Estimates, from a fitted model

For each compound: ML-estimated fundamental gap [electron volts]; ML-estimated thermal conductivity [W/(m K)]
AlVW₀.₂₅Mo₀.₇₅O₇ 2.82, 2.78
tetragonal AgHoSe₂ [I4₁md] 1.76, 0.91
MgEuSiS₄ 2.65, 1.56
Rb2AgIn3Se6 1.71, 0.59
Li₀.₅Ge₀.₉₄Sn₀.₀₆Pb₁.₇₅S₄ 1.99, 0.64
Al₉YbGe₂O₁₉ 5.37, 5.8
TlSb₃P₂S₉.₂Se₀.₈ 1.88, 0.69
tetragonal MgLa₂BaO₅ [I4/mcm] 4.99, 1.97
KPrHgSe3 2.31, 0.70
TiNi₀.₁₁Pt₀.₈₉O₃ 1.66, 4.63
GeOSe 2.96, 4.34
As1.2N0.8Te3 0.75, 1.04
InAgGeSe4 1.69, 0.80
YSiInO₅ 5.07, 3.96
HfNF 3.33, 6.2
CsPrSnSe4 2.03, 0.64